gallium antimonide (001)–gadolinium hexaboride interface by ML-r²SCAN with HSE06 band edges (remark: this method failed a lab check; 4f levels left out) => ΦBn 0.3 eV
AuSb2 on SiGe(001) by ML-r²SCAN with HSE06 band edges (remark: this method failed a lab check) => ΦBn 0.7 eV
orthorhombic Sr2GdCu4O8 in #65 by ML-r2SCAN meta-GGA => ΔEf -1.9 eV atom⁻¹
Ca3Co2O7 in Cmc21, Li on Ca's site by ML-HSE06 hybrid DFT (remark: further charges may be stable) => (0/−1) defect level above the top of the valence band 0.5 eV
orthorhombic La2TiO5 in #62, Sc substituting for La by ML-DD-RSH-CAM (remark: further charges may be stable) => (+1/0) defect level above the top of the valence band 1.7 eV
6H-SiC(000-1)–Mg2La interface by ML-r²SCAN with HSE06 band edges (remark: this method failed a lab check) => ΦBn 1.4 eV
tetragonal Ag2InBiS4 in #82 by ML-r2SCAN meta-GGA => modulus of elasticity in shear 9 GPa
rhombohedral BaB2S4 in #167, (0001) facet, from the bulk band edges by ML-HSE06 hybrid DFT => valence band maximum below the vacuum level 7.1 eV
tetragonal YZnAsO in #129, C substituting for O, in the growth limit that most favours this defect by ML-r²SCAN with HSE06 band edges (remark: further charges may be stable) => formation energy with the Fermi level at midgap 3.5 eV
omega-phase Ti, dilute Sb dopant by ML-r2SCAN meta-GGA => solution energy relative to the elemental solute -1.3 eV
tetragonal Na2V3O8 in #100 by ML-r²SCAN+U => modulus of elasticity in shear 26 GPa
tetragonal ZrRhIr2 in #123 by ML-r2SCAN meta-GGA => estimated electronic band gap 0.0 eV
rhombohedral HgCeI2 in #160 by ML-r²SCAN+rVV10 => ΔEf -1.2 eV atom⁻¹
Si–Al–O–N glass (28.1 at.% Si, 7.5 at.% Al, 58.7 at.% O and 5.8 at.% N) by an ML model of a learned potential => density 2.4 g cm⁻³
amorphous La64Ni36 oxynitride with 26% N by ML-r²SCAN+rVV10 (remark: a learned potential made the glass) => E-modulus 76 GPa
monoclinic Co5Pd in #12 by ML-r2SCAN meta-GGA => ΔEf 0.0 eV atom⁻¹
tetragonal Nb2Zn6Mo3O20 in #122 by ML-r²SCAN+U (remark: without LO-TO splitting) => highest Γ-point phonon frequency 973 cm-1
ZnFeF4 in Cmmm by ML-r²SCAN+U and HSE06 => ε_inf 2.3
tetragonal AgInSe2 in #84, (100) facet by ML-r2SCAN meta-GGA => valence band maximum below the vacuum level 6.1 eV
hexagonal BeAl2HfN4 in #189, (10-10) facet by ML-r2SCAN meta-GGA => valence band maximum below the vacuum level 5.0 eV
hexagonal Na5VO5 in #174 by ML-r2SCAN meta-GGA => compression modulus 45 GPa
triclinic Al2Zn3CoF15 in #2 by ML-r²SCAN+U and HSE06 => static dielectric constant 7
tetragonal Ca2SnSiAs4 in #82, vacancy on the Si sublattice by ML-HSE06 hybrid DFT (remark: further charges may be stable) => (+1/0) defect level above the top of the valence band 0.3 eV
monoclinic K2PuO2Cl4 in #12, (100) facet by ML-r2SCAN meta-GGA => valence band maximum below the vacuum level 6.7 eV
In0.0625Ga0.9375As0.875Sb0.125–AlAs0.75P0.25 heterointerface, strained to GaP (001) by ML-HSE06 + spin-orbit coupling (remark: this method failed a lab check) => Ec(AlAs0.75P0.25) - Ec(In0.0625Ga0.9375As0.875Sb0.125) -0.3 eV
film of Ta2GaC(0001) (P6_3/mmc) on strontium oxide (100) (Fm-3m), lattice match 2 by ML-r²SCAN+rVV10 (remark: this method failed a lab check) => W_sep 1.1 J/m^2
amorphous S22Te78 by ML-r²SCAN+D3 (remark: a learned potential made the glass) => formation energy 0.1 eV atom⁻¹
β-Al0.5In0.5GaO3/β-Al0.5Ga1.5O3 on β-Ga2O3(001) by an ML model of a dielectric-dependent hybrid + spin-orbit coupling (remark: this method failed a lab check) => Ev(β-Al0.5In0.5GaO3) - Ev(β-Al0.5Ga1.5O3) 0.2 eV
cubic MoMn4Ga in #216 by ML-r2SCAN meta-GGA => ωp 2.5 eV
cubic Mo2Zn3Pt in #212 by ML-r2SCAN meta-GGA => modulus of elasticity in shear 97 GPa
orthorhombic Sn4RhPd in #65 by ML-r2SCAN meta-GGA => ωp 5.0 eV
rhombohedral CaGeAs2 in #146, Ge on the As site by ML-r²SCAN with HSE06 band edges (remark: further charges may be stable) => (0/−1) defect level above the top of the valence band 0.4 eV